However they are worded, all statements below give machine-learned estimates of the named method's results, not calculations or measurements. Some random noise has been added.

The ML-predicted r²SCAN result for the energy of segregation (dopant at the optimal interface site minus dopant in the semiconductor) of a single cobalt interstitial at the buried interface of V3Si (A15)-covered Si(110) (remark: an idealized interface) is about -2.4 eV.
Question: For molybdenum at an interstitial site placed at the a-HfTiO4-on-Si(001) interface (remark: an idealized interface; a learned potential made the glass), what is the segregation energy in ML-predicted r²SCAN? Answer: -0.2 eV.
We consider sulfur substituting for Ge at the plane of contact between Bi and Ge(111) (remark: an idealized interface), for which the ML-predicted r²SCAN dopant segregation energy (best interface site relative to the semiconductor interior, negative if the interface is preferred) is -1.63 eV.
The ML-predicted r²SCAN number for the segregation energy (energy change on moving the dopant from inside the semiconductor to its most stable interface site) of substitutional zinc on the Si site at the boundary between Si(111) and a film of Gd5Si3 (remark: an idealized interface) is -1.9 eV.
We report the ML-predicted r²SCAN interface segregation energy (referenced to the dopant inside the semiconductor, negative if the best interface site attracts it) for boron at an interstitial site at the interface of CrGe on Si(111) (remark: an idealized interface) as -3.1 eV.
We consider an extra platinum atom between lattice sites sitting between the TaB2 film and the SiGe(110) surface (remark: an idealized interface), for which the ML-predicted r²SCAN interfacial dopant segregation energy is -2.3 eV.
In this work, the segregation energy (minimum dopant energy over interface sites minus its energy within the semiconductor) for substitutional tin on the Si site at the buried interface of TiN-covered Si(110) (remark: an idealized interface) at the ML-predicted r²SCAN level is -0.5 eV.
For substitutional nitrogen on the Si site at an interface site in the Mo/Si(001) stack (remark: an idealized interface), the ML-predicted r²SCAN bulk-to-interface transfer energy (dopant energy at the best interface site minus that in the semiconductor) is -2.0 eV.
The best-site segregation energy obtained with ML-predicted r²SCAN for nitrogen occupying one Si site at the boundary between Si(111) and a film of MoAl5 (remark: an idealized interface) is -1.6 eV.
Estimated segregation energy (final minus initial energy as the dopant leaves the semiconductor interior for the best interface site) for nitrogen substituting for Si placed at the Au2Ga-on-Si(001) interface (remark: an idealized interface) (ML-predicted r²SCAN): -1.44 eV.
At the ML-predicted r²SCAN level, the interfacial segregation energy for oxygen at an interstitial site at the buried interface of V3B2-covered SiGe(001) (remark: an idealized interface) is -1.0 eV.
The ML-predicted r²SCAN functional places the minimum segregation energy (interface minus semiconductor interior, at the most favourable site) for the nickel interstitial placed at the TiCu-on-Ge(001) interface (remark: an idealized interface) at -2.63 eV.
For reference, the ML-predicted r²SCAN best-site segregation energy (interface minus semiconductor interior) for an interstitial palladium atom at the plane of contact between Rh and Ge(110) (remark: an idealized interface) is -1.6 eV.
